Machine-learning estimates, not calculations

| formula | space group | system | functional | migration barrier [eV] |
|---|---|---|---|---|
| hafnium oxide (HfO₂) | P2₁/c, no. 14 | Mnᵢ diffusion, monoclinic, 4+ charge state | ML-HSE06 | 2.65 |